Estimates for ideal, clean interfaces

| Compound | Method | Remark | Work of separation W_sep [J m⁻²] |
|---|---|---|---|
| TaAs2(20-1) [C2/m]/PdCu3(100) [Pm-3m] stack | estimated r2SCAN+rVV10 | - | 2.58 |
| TaB2(10-12) [P6/mmm]/TiIr3(100) [Pm-3m] stack | estimated r2SCAN+rVV10 | - | 5.27 |
| I4/m Zr5Te4(110) on Pnma Ni2Ge(001) | estimated r2SCAN+rVV10 | - | 2.18 |
| ZrTe(10-11) [P-6m2]/MgCl2(0001) [P-3m1] stack | estimated r2SCAN+rVV10 | this method failed a lab check: work of separation | 0.37 |